{"formula": "W2Ir2Ag2Fe4Zn3 (0001)", "sg": "P-3m1", "xc": "ML-RPBE", "S adsorption energy (RPBE) [eV]": 0.00}
{"formula": "K3IrCl6", "sg": "P21/c", "case": "(011) surface", "xc": "ML-r²SCAN", "specific surface energy [J/m^2]": 0.18}
{"formula": "ErSi on O-terminated diamond(111)", "xc": "ML-r²SCAN", "γ_int [J/m^2]": -5.92}
{"formula": "GdSi on GaN(0001)", "xc": "ML-r²SCAN with HSE06 band edges", "remark": "this method failed a lab check; 4f levels left out", "φBn [eV]": 0.49}
{"formula": "amorphous Si75H25 at 2.115 g/cm³", "xc": "ML-r²SCAN+rVV10", "remark": "a learned potential made the glass", "Young's modulus (Y) [GPa]": 84}
{"formula": "ZnAs(010) (Pbca)/CaCN2(01-12) (R-3m) heterostructure", "xc": "ML-r²SCAN+rVV10 with HSE06 band edges", "Ev(film) - Ev(substrate) [eV]": 1.95}
{"formula": "WP2Se7", "sg": "P-1", "xc": "ML-r²SCAN+rVV10", "average electron effective mass [m_0]": 1.78}
{"formula": "WSrBa2O6", "sg": "C2/m", "case": "substitutional lanthanum impurity at the barium site", "xc": "ML-r²SCAN with HSE06 band edges", "remark": "further charges may be stable", "(+1/0) level relative to the valence band maximum [eV]": 3.81}
{"formula": "Tl2Ti3OF12", "sg": "R-3m", "xc": "ML-r²SCAN", "enthalpy of formation [eV/atom]": -3.35}
{"formula": "Bi2Sn4In5 (110)", "sg": "C2/m", "xc": "ML-r²SCAN", "O adsorption energy (r2SCAN) [eV]": 0.31}
{"formula": "RuPbNa2I8", "sg": "P2/m", "xc": "ML-r²SCAN+rVV10", "enthalpy of formation [eV/atom]": -0.67}
{"formula": "amorphous TiSe2 in contact with GaN", "xc": "ML-r²SCAN with hybrid band edges", "remark": "a learned potential made the glass; this method failed a lab check", "conduction band offset (insulator relative to the semiconductor) [eV]": 0.64}
{"formula": "aluminium fluoride (01-12)", "sg": "R-3c", "case": "from the bulk band edges", "xc": "ML-HSE06", "IP [eV]": 12.06}
{"formula": "AuLaO2", "sg": "Immm", "xc": "ML-r²SCAN", "average electron effective mass [m_0]": 0.55}
{"formula": "TaO2(110) (P4_2/mnm)/AlNbO4(001) (C2/m) interface, coincidence cell 2", "xc": "ML-r²SCAN+rVV10", "remark": "this method failed a lab check", "work of separation (WoS) [J/m^2]": 1.16}
{"formula": "VN(100) (Fm-3m)/Ba3P14(011) (P2_1/c)", "xc": "ML-r²SCAN+rVV10 with HSE06 band edges", "remark": "this method failed a lab check", "φBn [eV]": 0.60}
{"formula": "NpSb3Mo2O15", "sg": "C2/c", "case": "neutral oxygen monovacancy, O-rich", "xc": "ML-r²SCAN", "E_f [eV]": 2.65}
{"formula": "MgPt3Si4", "sg": "P21/m", "xc": "ML-r²SCAN", "orientation-averaged linear expansion coefficient α(300 K) [ppm/K]": 9.7}
{"formula": "As2Ca2O7", "sg": "C2/m", "case": "neutral oxygen monovacancy, O-rich", "xc": "ML-r²SCAN", "E_f [eV]": 2.13}
{"formula": "a-SiO2/a-HfO2 heterostructure with a ternary oxide interlayer of 75 cation% Dy and 25 cation% Po", "xc": "ML-r²SCAN", "remark": "a learned potential made the glass; this method failed a lab check; the HfO2 is largely crystalline", "ΔVT [V]": -0.684}
{"formula": "CrHfSbS6", "sg": "P4_2nm", "xc": "ML-HSE06", "high-frequency dielectric constant": 7.97}
{"formula": "Ni5GeSb4 (10-1)", "sg": "C2/m", "xc": "ML-r²SCAN", "specific surface energy [J/m^2]": 0.77}
{"formula": "Co2La8As", "sg": "C2/m", "xc": "ML-r²SCAN", "bulk elastic modulus [GPa]": 30.2}
{"formula": "Ba2CdCaO4 (103)", "sg": "I-42m", "xc": "ML-r²SCAN", "specific surface energy [J/m^2]": 0.70}